Estimates from a network trained on simulations for possibly hypothetical materials (not first-principles results).

[an ML model of a learned potential] melt-quenched amorphous SiO2–Ta2O5 (85.1 mol% SiO2, 14.9 mol% Ta2O5): density = 3.45 g/cc
[an ML model of a learned potential] melt-quenched amorphous Si42As52Sb6 (at.%): density = 4.07 g/cc
[an ML model of a learned potential] amorphous Si36La33Al31 oxynitride with 32% N: density = 4.29 g/cc
[an ML model of a learned potential] melt-quenched amorphous Ga9Ge30Se61 (at.%): density = 4.41 g/cc
[an ML model of a learned potential] melt-quenched amorphous Al2O3–SiO2–Y2O3–La2O3 (38.8 mol% Al2O3, 34.7 mol% SiO2, 13.2 mol% Y2O3, 13.2 mol% La2O3): density = 3.84 g/cc
[an ML model of a learned potential] melt-quenched amorphous As31Te69 (at.%): density = 5.56 g/cc
[an ML model of a learned potential] melt-quenched amorphous Si12As13Sb13Te49S13 (at.%): density = 4.75 g/cc
[an ML model of a learned potential] melt-quenched amorphous CaO–SiO2–Al2O3 (57.9 mol% CaO, 36.8 mol% SiO2, 5.3 mol% Al2O3): density = 3.10 g/cc